Estimates for ideal, clean interfaces

According to ML-estimated r2SCAN+rVV10, trigonal InSiTe3(0001) deposited on trigonal La2O3(0001) has a W_sep of 0.5 J/m^2.

At the ML-estimated r2SCAN+rVV10 level, tetragonal CoPt(101) deposited on cubic CdTe(110) (remark: this method failed a lab check: work of separation) shows a W_sep of 1.3 J/m^2.

According to ML-estimated r2SCAN+rVV10, cubic SrF2(110) deposited on orthorhombic PdSe2(001) has a W_sep of 0.34 J/m^2.

At the ML-estimated r2SCAN+rVV10 level, monoclinic TaS3(10-1) deposited on monoclinic ScTaO4(010) (remark: this method failed a lab check: work of separation) shows a W_sep of 0.28 J/m^2.

According to ML-estimated r2SCAN+rVV10, AlB2-type YSi2(11-20) deposited on L12 Ni3Si(100) has a W_sep of 3.83 J/m^2.

According to ML-estimated r2SCAN+rVV10, hexagonal Zr3Al3C5(0001) deposited on tetragonal AlInAs2(100) [zincblende (110)] (remark: this method failed a lab check: work of separation) has a W_sep of 1.72 J/m^2.

At the ML-estimated r2SCAN+rVV10 level, I4/mmm MoSi2(001) on I4/mcm Ta2Ni(211) shows a W_sep of 4.45 J/m^2.

According to ML-estimated r2SCAN+rVV10, cubic HfRu(110) deposited on trigonal CuScS2(11-20) (remark: this method failed a lab check: work of separation) has a W_sep of 2.15 J/m^2.